Formula & Symmetry & Case & Theory & Surface energy [J/m2] \\
\hline
TiO2 & R32 & (10-14) surface & ML-r²SCAN & 0.89 \\